Surrogate-model predictions

According to ML-estimated HSE06, the 1NN complex of one N atom in an interstitial position with a single F atom replacing O in rutile SnO2 (space group P42/mnm) (remark: shallow levels aren't counted) has a E(+3/+2) − E_VBM of 0.89 eV.

According to estimated HSE06, Ga on O's site next to In on Zr's site in monoclinic ZrO2 (space group P21/c) (remark: shallow levels aren't counted) has a transition level above valence band (+4/+2) of 2.25 eV.

According to ML-estimated HSE06, a nearest-neighbor pair of Ge replacing a Ga atom and a C atom occupying an O site in beta-Ga2O3 (space group C2/m) (remark: shallow levels aren't counted) has an energy of the 0/-1 transition above the valence band top of 3.26 eV.

At the ML-predicted HSE06 level, the V_O-N_i complex in low quartz (SiO2) (remark: shallow levels aren't counted) shows a transition level above valence band (+1/0) of 4.25 eV.

According to ML-predicted HSE06, Y occupying one B site as a nearest neighbour of Ti at a site normally held by B in h-BN (space group P63/mmc) (remark: shallow levels aren't counted) has a +1/0 ionization level above the VBM of 2.95 eV.

According to ML-HSE06, the P_Zr-Hf_i complex in Hf0.5Zr0.5O2 in hafnia's polar orthorhombic form, with Hf and Zr in alternate (001) planes (remark: shallow levels aren't counted) has a position of the +5/+3 level above the VBM of 3.19 eV.

At the surrogate HSE06 level, the Li_Ga-Y_Ga complex in wurtzite GaN (remark: shallow levels aren't counted) shows a transition level above valence band (0/-1) of 0.7 eV.

According to ML-estimated HSE06, Mg on the Ge sublattice immediately neighbouring the Te_O substitutional defect in hexagonal GeO2 (remark: shallow levels aren't counted) has a transition level above valence band (+3/+2) of 0.98 eV.

At the ML-HSE06 level, interstitial Cu next to interstitial H in corundum (Al2O3) (remark: shallow levels aren't counted) shows an energy of the +2/0 transition above the valence band top of 4.87 eV.

According to surrogate HSE06, substitutional Zr on the Si sublattice beside a B atom occupying a Si site in β-Si3N4 (remark: shallow levels aren't counted) has a -2/-3 charge-state transition energy above the VBM of 5.59 eV.

At the ML-HSE06 level, a complex of Pd replacing a Si atom and Re at a Si site in diamond cubic Si (remark: shallow levels aren't counted) shows a ε(+2/+1) referenced to the valence band edge of 0.44 eV.

At the estimated HSE06 level, a nearest-neighbor pair of Y on the Sc site and Si replacing a Sc atom in C-type Sc2O3 (remark: shallow levels aren't counted) shows a -1/-3 thermodynamic level (from VBM) of 5.67 eV.

According to ML-estimated HSE06, a nearest-neighbor pair of a carbon atom at an interstitial site and substitutional sodium on the aluminum sublattice in wurtzite AlN (remark: shallow levels aren't counted) has a -1/-2 ionization level above the VBM of 3.53 eV.

At the ML-HSE06 level, the nearest-neighbour pair of Mn at an interstitial site and the Sc_Hf substitutional defect in HfSiO4 (space group I41/amd) (remark: shallow levels aren't counted) shows a 0/-1 charge-state transition energy above the VBM of 4.88 eV.

At the surrogate HSE06 level, a nearest-neighbor pair of P replacing an In atom and Nb in place of one In atom in bixbyite In2O3 (space group Ia-3) (remark: shallow levels aren't counted) shows a +4/+2 level, VBM-referenced of 1.93 eV.

At the ML-HSE06 level, Na on the C sublattice immediately neighbouring C occupying one Si site in 4H-SiC (remark: shallow levels aren't counted) shows a ε(+3/+2) referenced to the valence band edge of 0.32 eV.

At the ML-predicted HSE06 level, S on O's site next to interstitial Be in monoclinic HfO2 (remark: shallow levels aren't counted) shows a +8/+6 thermodynamic level (from VBM) of 0.66 eV.

At the estimated HSE06 level, the La_Be-Mg_Be pair in bromellite (BeO) (remark: shallow levels aren't counted) shows a thermodynamic -1/-3 level above the valence band of 9.12 eV.

At the ML-predicted HSE06 level, a vacancy on the Ga site paired with a Ni atom at an interstitial site in zinc-blende GaSb (remark: shallow levels aren't counted) shows a transition level for -2/-3 relative to the VBM of 0.51 eV.

At the estimated HSE06 level, In replacing a Zn atom paired with a Cu_i interstitial in wurtzite ZnO (space group P63mc) (remark: shallow levels aren't counted) shows a E(+2/0) − E_VBM of 2.52 eV.

According to ML-HSE06, a single C interstitial next to an extra F atom between lattice sites in cuprite Cu2O (remark: shallow levels aren't counted) has a E(0/-1) − E_VBM of 1.39 eV.

At the ML-estimated HSE06 level, substitutional Al on the Mo sublattice paired with a Cl_S substitution in 2H-MoS2 (remark: shallow levels aren't counted) shows a ε(-1/-2) above the valence band maximum of 0.81 eV.

At the ML-predicted HSE06 level, Be on Ti's site next to N on O's site in anatase TiO2 (remark: shallow levels aren't counted) shows a thermodynamic charge transition level (+3/-3) from the valence band of 2.62 eV.

According to estimated HSE06, tin replacing a gallium atom beside sodium at a gallium site in 3C-GaP (remark: shallow levels aren't counted) has a ε(0/-1) referenced to the valence band edge of 0.31 eV.